Learned estimates of DFT results for real and hypothetical materials

ML-DFT (r2SCAN) run on orthorhombic Cu₃PtZr₄ (Pmm2) finished: plasma frequency ωp = 2.93 eV
ML-r2SCAN+rVV10 with HSE06 band edges run on Ag3ScAl2Se6 (I-4), Al vacancy, in the growth that favours it most (remark: further charges may be stable) finished: defect formation energy E^f for a mid-gap Fermi level = 1.72 eV
ML-DFT (r2SCAN) run on orthorhombic B₄NaRh (Pbam), (101) face finished: γ_surf = 1.63 J/m²
ML-r2SCAN with HSE06 band edges run on Yb₃Ge₅/AlN (101̄0) Schottky junction (remark: this method failed a lab check) finished: Schottky barrier to the conduction band = 2.52 eV